Surrogate-model predictions

* tetragonal BaTiO3 (210) deposited on GaSe (0001) (P63/mmc): ML-predicted r2SCAN+rVV10 interfacial work of separation 0.32 J/m^2
* cubic CoGa (110) deposited on cubic BaZrO3 (100): ML-predicted r2SCAN+rVV10 (remark: this method failed a lab check: work of separation) interfacial work of separation 1.36 J/m^2